Estimated by a model fitted to DFT

Compound, Symmetry, Case, Theory, Remark, Result
cubic CaF2, -, Ti_Ca substitutional defect and interstitial N on neighbouring sites, ML-HSE06, shallow levels aren't counted, +2/+1 level below the conduction band minimum 6.65 eV
zinc-blende ZnTe, -, Li on the Zn sublattice adjacent to Ti on the Zn sublattice, ML-estimated HSE06, shallow levels aren't counted, distance of the 0/-1 level below the conduction band 1.11 eV
polar orthorhombic HfO2, -, one Sn atom in place of a host Hf atom immediately neighbouring the O vacancy, estimated HSE06, shallow levels aren't counted, +2/0 level below the conduction band minimum 2.79 eV
wurtzite AlN, P63mc, As on N's site next to interstitial Ni, ML-HSE06, shallow levels aren't counted, CBM-referenced depth of ε(+2/+1) 4.18 eV
α-Al2O3, R-3c, nearest-neighbour pair of substitutional Li on the Al site and one Cl atom in an interstitial position, ML-predicted HSE06, shallow levels aren't counted, transition level below conduction band (+2/+1) 7.67 eV
rutile GeO2, P42/mnm, Sn_Ge-Co_i pair, estimated HSE06, shallow levels aren't counted, +3/+2 thermodynamic level below the CBM 3.28 eV
fluorite CeO2, -, Ca atom occupying a Ce site paired with interstitial Co, surrogate HSE06, shallow levels aren't counted, energy of the +2/+1 transition below the conduction band bottom 2.58 eV
wurtzite ZnO, -, Re on Zn's site next to interstitial O, surrogate HSE06, shallow levels aren't counted, transition level below conduction band (+2/+1) 0.72 eV